crystal	symmetry	functional	widest phonon gap [cm-1]
ordered Cs0.4K0.6I	No. 12	ML-r²SCAN+rVV10	5
Ca2Au2Cd	No. 65	ML-DFT-r2SCAN	10
Mg2RuSbO6	No. 14	ML-r²SCAN+U	16
SrGeSe2	No. 6	ML-DFT-r2SCAN	15